Rough figures, taken from calculations and perturbed at random.

The short answer is that the approximate r2SCAN+rVV10 with HSE06 band edges conduction-band offset (film minus the substrate) for indium monosulfide (100) on a Si3Ge(112) [diamond structure (110)] substrate is -0.8 eV.
With the approximate r2SCAN+rVV10 with HSE06 band edges functional, the conduction-band offset (film minus the substrate) for Pnna BiNbO4(010) on P-3m1 Ba5Nb4O15(0001) works out to about -0.1 eV.
The table lists the approximate r2SCAN+rVV10 with HSE06 band edges conduction-band offset (film minus the substrate) for sodium telluride (111) on a titanium trisulfide (001) substrate as about 2.7 eV.
Property: conduction-band offset (film minus the substrate); system: Pnma GdAlO3(001) on F-43m GaSb(110) (remark: 4f levels left out); approximate r2SCAN+rVV10 with HSE06 band edges value: about 2.9 eV.
In approximate r2SCAN+rVV10 with HSE06 band edges, the conduction-band offset (film minus the substrate) associated with cadmium tin arsenide (101) on a tin telluride (110) substrate is about -0.61 eV.
This section concerns P21/c Ba3As14(011) on Pbca ZnAs(001), whose conduction-band offset (film minus the substrate) in approximate r2SCAN+rVV10 with HSE06 band edges is 0.16 eV.
Based on approximate r2SCAN+rVV10 with HSE06 band edges, the conduction-band offset (film minus the substrate) for AlInP2(112) [zincblende (110)] on a KHgF3(110) substrate is estimated at 1.3 eV.
